Calculated results with some random noise added

With approximate HSE06, we obtain for the Al_Si-Si_C pair in 4H-SiC [P63mc] a transition level below conduction band (0/-1) of 1.91 eV.